Machine-learning estimates, not calculations

ML-predicted r2SCAN+rVV10 run on L12 NbRh3(100) deposited on cubic VN(100) finished: work of separation per unit area = 3 J/m2
ML-predicted r2SCAN+rVV10 run on α-CaF2(110) deposited on orthorhombic CaSO4(100) finished: work of separation per unit area = 0.5 J/m2
ML-predicted r2SCAN+rVV10 run on cubic ScAl3(110) deposited on tetragonal CuInSe2(110) (remark: this method failed a lab check: work of separation) finished: work of separation per unit area = 1.6 J/m2
ML-predicted r2SCAN+rVV10 run on hexagonal Sc5Si3(10-10) deposited on palmierite-type Ba3V2O8(01-12) (remark: this method failed a lab check: work of separation) finished: work of separation per unit area = 1.4 J/m2
ML-predicted r2SCAN+rVV10 run on body-centered cubic Ta(111) deposited on trigonal CaO2H2(0001) (remark: this method failed a lab check: work of separation) finished: work of separation per unit area = 1 J/m2
ML-predicted r2SCAN+rVV10 run on Fe2P-type Pd2Si(10-10) deposited on cubic ZnSe(110) (remark: this method failed a lab check: work of separation) finished: work of separation per unit area = 1 J/m2
ML-predicted r2SCAN+rVV10 run on orthorhombic CsPbBr3(010) deposited on tetragonal CsAgO(110) finished: work of separation per unit area = 0.5 J/m2
ML-predicted r2SCAN+rVV10 run on hexagonal Ta2GaC(0001) deposited on cubic TmMg(100) finished: work of separation per unit area = 3.4 J/m2